Formula	Space group	Functional	Remark	Estimated smallest direct band-gap energy E_g,dir [eV]
orthorhombic Sr4Nd6Al2Zn3O19	Cmm2, orthorhombic	ML-r2SCAN	4f levels left out	3.3